Surrogate-model predictions

ZrO₂(100) (P4₂/nmc) on Li₂S(111) (Fm3̄m); ML-predicted r²SCAN+rVV10; work of separation 1.28 J/m2
P63/mmc PtSn(10-10) on Pa-3 CuS2(100); ML-predicted r²SCAN+rVV10; work of separation 0.81 J/m2
P42/mnm MgSb2O6(001) on P42/mnm FeF2(001); ML-predicted r²SCAN+rVV10; work of separation 2.65 J/m2
C(0001) (P6₃/mmc) on B₁₃C₂(0001) (R3̄m); ML-predicted r²SCAN+rVV10; work of separation 0.76 J/m2